Properties predicted by machine learning for materials that may not exist.

The (100) surface of Mg3Te2S (space group Cmc21) was studied in ML-r2SCAN+rVV10, where its E_vac − E_VBM equals 6.37 eV.
Within ML-RPBE, the Co2CrSn (110) surface (space group #225) is found to have a CO adsorption energy using the revised PBE functional of Hammer, Hansen and Nørskov of -1.88 eV.
P-421m AgYTe2(101) on P63mc CdS(0001)A was studied in ML-r2SCAN+rVV10 with HSE06 band edges, where its VBM of AgYTe2 relative to CdS equals 1.21 eV.
ZrSc8Mn7V42Mo7 (space group #200) was studied in ML-r²SCAN, where its modulus of rigidity equals 59 GPa.
Within an ML model of the study of adsorption in HSE06 (starting from r2SCAN's structures), the SrTb2S4 (100) surface (space group #62) is found to have a HSE06 adsorption energy of O of 1.51 eV.
Within ML-r²SCAN, amorphous La53Al32Si15 oxide (remark: a learned potential made the glass) is found to have a formation energy per atom (ΔEf) of -3.43 eV per atom.
The (010) surface of Sr5NiPt2Zn2 (space group Imm2) was studied in ML-RPBE, where its RPBE-calculated hydrogen adsorption energy ΔE_H* equals -0.43 eV.
the In (001)–single-layer WSSe (Se side down) interface was studied in ML-r2SCAN+rVV10, where its work of separation without relaxation equals 0.38 J/m^2.
a-Ba0.57In0.43O1.215 was studied in ML-r2SCAN+rVV10 (remark: a learned potential made the glass), where its density equals 5.88 g/cm3.
Within ML-r2SCAN and HSE06, Pr2CuGe4O12 (space group #2) is found to have an optical dielectric constant of 3.21.
the TiS2 (110) surface (space group #205) was studied in ML-RPBE, where its RPBE-calculated hydrogen adsorption energy ΔE_H* equals 0.03 eV.
the Pt2BAs7F24 (10-14) surface (space group #160) was studied in ML-r2SCAN+rVV10, where its surface energy per unit area equals 0.16 J/m^2.
Within ML-BEEF-vdW, on RPBE's structures, the W6SiC4 (130) surface (space group #63) is found to have an energy of adsorption Ead of oxygen at the BEEF-vdW level of -1.00 eV.
Within ML-r2SCAN+rVV10, Cs2CaMgBi2 (space group #115) is found to have a predicted energy band gap of 1.09 eV.
a K0.5Ag0.5Ta0.5Nb0.5O3/PbTiO3 heterostructure on a (001) Ca0.5Pb0.5Sn0.5Ti0.5O3 substrate was studied in an ML model of a dielectric-dependent hybrid + spin-orbit coupling (remark: this method failed a lab check), where its VBM of K0.5Ag0.5Ta0.5Nb0.5O3 relative to PbTiO3 equals -0.85 eV.
Within ML-r2SCAN with HSE06's shift, amorphous Sn31P14Te55 (remark: a learned potential made the glass; this method failed a lab check) is found to have a predicted Tauc gap energy ET of 0.40 eV.
Within ML-PBEsol + spin-orbit coupling, BaBi2 (space group #63) is found to have a room-temperature resistivity of 73 μΩ·cm.
Within ML-r2SCAN and HSE06, NiSn2O5 (space group #9) is found to have an ε(0) of 11.2.
the CsLaCu2OI4 (10-1) surface (space group #3) was studied in ML-r²SCAN, where its surface energy per unit area equals 0.08 J/m^2.
Within ML-r²SCAN, Ag4MnSi2Se7 (space group #9) (remark: without LO-TO splitting) is found to have an ω_max(Γ) of 448 cm^-1.
Within ML-r²SCAN, the (10-12) surface of Sc4Ti18In16CN8O5 (space group P-3m1) is found to have a surface energy per unit area of 1.21 J/m^2.
Within ML-r²SCAN, a neutral missing Au atom (v_Au) in Au6AlSi (space group #5) (Au-rich) is found to have a formation energy of 0.30 eV.
(NH4)2SnCl5·H2O (space group #62) was studied in ML-r2SCAN+rVV10, where its heat of formation equals -0.87 eV per atom.
the BaPt2B2 (110) surface (space group #139) was studied in ML-RPBE, where its RPBE-calculated hydrogen adsorption energy ΔE_H* equals -0.35 eV.